formula & symmetry & method & result \\
\hline
CuVSe & No. 164 & ML-r²SCAN+rVV10 & imaginary relative permittivity (2nk) at 633 nm 12.9 \\
ZnFeTaO6 & No. 102 & ML-r²SCAN+U shifted to the HSE06 gap & ideal solar cell efficiency η (thickness L = 0.5 μm, direct absorption) 22.2 % \\